Estimates for ideal, clean interfaces

crystal  functional  remark  work of separation [J/m²]
Pbam Y4C5(100) on P63/mmc MoTe2(0001)  estimated r2SCAN+rVV10  this method failed a lab check: work of separation  0.9
R-3m SnSb2Te4(0001) on F-43m AlP(111)B  estimated r2SCAN+rVV10  -  0.5